# Predictions of a model fitted to DFT

RhPb2/SiGe (110) contact
functional: ML-r2SCAN with HSE06 band edges
remark: this method failed a lab check
Schottky barrier to the conduction band: 0.76 eV

CrSi/Ge (110) contact
functional: ML-r2SCAN with HSE06 band edges
remark: this method failed a lab check
Schottky barrier to the conduction band: 0.53 eV

CuSi on Si(110), with segregated Ge
functional: ML-r2SCAN with HSE06 band edges
remark: this method failed a lab check
Schottky barrier to the conduction band: 0.53 eV

Ir2Si on diamond(001)
functional: ML-r2SCAN with HSE06 band edges
remark: this method failed a lab check
Schottky barrier to the conduction band: 4.72 eV